The numbers that follow are not calculations or measurements: all are machine-learned estimates of what the specified method would give. Some random noise has been added.

Note on the interface between Ta (110) and wurtzite-structured GaN (10-10) containing 6.8 O atoms per square nanometre (remark: this method failed its lab check): work of separation after relaxation with ML-estimated r²SCAN+rVV10 is 1.7 J/m2.
Entry for the P_Si substitutional defect where Y3Au2 meets Si (001) (remark: an idealized interface): ML-estimated DFT (r2SCAN) segregation energy (final minus initial energy as the dopant leaves the semiconductor interior for the best interface site) = -1.1 eV.
For reference, the ML-estimated DFT (r2SCAN) segregation energy for the ZrGe2 (C49)/SiGe (001) interface with Al at a site normally held by Si (remark: an idealized interface) is -1.0 eV.
ML-estimated r²SCAN+rVV10 | a layer of Au (001) on a substrate of rhenium diboride-structured ReB2 (10-10) with Cl at 4.6 atoms per nm² sandwiched between them (remark: this method has passed no lab check, and failed one on pairs that react) | relaxed work of adhesion | 1.2 J/m2
If ML-estimated hybrid DFT (HSE06) is used for a vacancy with one Bi and three S on neighbouring lattice sites in Si (remark: all defects neutral), the resulting total binding energy is 10.1 eV.
Entry for the Au (001)/spinel-structured MgGa2O4 (001) stack with B at a coverage of 1.00 ML between the layers (remark: this method failed a lab check: a work of adhesion's change between two substrates): ML-estimated r²SCAN+rVV10 work of separation (relaxed, with the impurity staying on whichever surface gives the lower energy) = 1.2 J/m2.
The short answer is that the ML-estimated hybrid DFT (HSE06) E$_b$ for neutral defects (energy cost of separating the pair) for the H-O pair ($\mathrm{H_{i}}$–$\mathrm{O_{Se}}$) in ZnSe is about 1.86 eV.
The ML-estimated DFT (r2SCAN) value of the interface segregation energy (lowest-energy interface site minus semiconductor bulk site) for one N atom in an interstitial position at the interface that Si (001) forms with Pt (remark: an idealized interface) is -1.49 eV.
The table lists the ML-estimated hybrid DFT (HSE06) binding energy (positive if they attract) (between neutral defects) for the Bi–As complex ($\mathrm{Bi_{O}}$–$\mathrm{As_{O}}$) in θ-Al$_{2}$O$_{3}$ as 0.8 eV.
